A fitted model's guesses (not simulated directly):

Cr3Rh3TiV (Pmmm, #47); ML-DFT (r2SCAN); interband ε2 (2 eV) 32.8
Sc10Sn3Y5 (Pca2_1, #29); ML-DFT (r2SCAN); interband ε2 (2 eV) 15.8
Au3PtAg3 (R-3); ML-DFT (r2SCAN); interband ε2 (2 eV) 11.4
Ga5Mg6Pd4Sr2Zn5 (Cmm2, #35); ML-DFT (r2SCAN); interband ε2 (2 eV) 19.8